Estimates, from a fitted model

Columns: ML-estimated thermal conductivity [W/(m K)]; ML-estimated Debye temperature [kelvins]; ML-estimated energy of formation [eV/atom]; ML-estimated bulk modulus K [GPa]; ML-estimated linear thermal expansion coefficient [10⁻⁶/K]
Li$_{0.1}$Mn$_{0.6}$Cd$_{0.4}$O$_2$ is 3.06 404 -1.57 108 9.0
Cs$_4$Ho$_6$O$_{19}$Sb$_4$ is 1.95 342 -2.79 97 10.3
CePtNCl2 is 2.63 220 -1.51 62 14.0
H$_3$MgO$_4$P (P2$_1$/c) is 2.89 492 -1.93 42.0 18.3
Gd$_2$Se$_7$Si$_2$ (C2/m) is 1.14 206 -1.27 42.0 11.2
CoLi3 is 32.0 305 0.09 27.0 30.2
NdNiSb is 6.1 260 -0.96 85 13.5
KFe$_3$Cl$_{0.06}$F$_{9.94}$ is 2.64 362 -2.64 42.7 15.8